Approximate values: calculated results with some random noise added.

For As on Si's site next to O on C's site in 4H-SiC (P63mc), the transition level below conduction band (+2/+1) at the approximate HSE06 level of theory is 2.6 eV.
The approximate HSE06 number for the transition level below conduction band (+1/0) of Au on Si's site next to interstitial F in diamond cubic Si (Fd-3m) is 0.53 eV.
Note on the Si-Si pair (Si_Y–Si_Y) in cubic yttrium(III) oxide (Ia3̄): transition level below conduction band (+3/+2) with approximate HSE06 is 4.97 eV.
With exchange and correlation described by approximate HSE06, the transition level below conduction band (+1/0) for F on O's site next to Zr on Sc's site in cubic Sc2O3 (Ia-3) is 1.22 eV.
Going by approximate HSE06, the transition level below conduction band (0/-1) for the La-Ta pair (La_Zr–Ta_Zr) in m-zirconium oxide should be about 0.3 eV.
With exchange and correlation described by approximate HSE06, the transition level below conduction band (+1/0) for Sn on In's site next to Zn on In's site in bixbyite In2O3 (Ia-3) is about 1.9 eV.
As for the P-O pair (P_Si–Oᵢ) in low quartz (silicon dioxide) (remark: the host may rearrange around P_Si–O_i(-3); P_Si–O_i(-3) may not be converged; at or just beyond a band edge in HSE06), the transition level below conduction band (-1/-3) with approximate HSE06 comes out at -0.12 eV.
For the Ga-Mo pair (Ga_In–Mo_In) in bixbyite indium sesquioxide, the transition level below conduction band (+2/+1) expected from approximate HSE06 is about 0.5 eV.
With exchange and correlation described by approximate HSE06, the transition level below conduction band (0/-1) for the O-vacancy pair (O_N–V_B) in hexagonal boron nitride is about 3.96 eV.
For the Ga-H pair (Ga_Al–Hᵢ) in aluminium nitride, the transition level below conduction band (+1/-1) expected from approximate HSE06 is 2.41 eV.
Our approximate HSE06 estimate of the transition level below conduction band (0/-1) for Al on Si's site next to interstitial O in 4H-SiC (P63mc) is about 1.9 eV.
Q: What is the approximate HSE06 transition level below conduction band (+1/0) for the N-Y pair (N_O–Y_Hf) in orthorhombic hafnium dioxide (Pca2₁)? A: about 4.15 eV.
Here the transition level below conduction band (0/-1) for a vacancy of Ge next to interstitial O in zinc-blende SiGe (F-43m, an ordered alloy) (remark: the host may rearrange around v_Ge–O_i(-1); v_Ge–O_i can rearrange into a lower defect) is given by approximate HSE06 as 0.13 eV.
For S on N's site next to Sn on Ga's site in wurtzite GaN (P63mc), we find the approximate HSE06 transition level below conduction band (+2/+1) to be 0.00 eV.
Approximate HSE06 | the Si-Ti pair (Si_Hf–Ti_Hf) in polar orthorhombic hafnium dioxide (Pca2₁) | transition level below conduction band (0/-1) | 2.0 eV
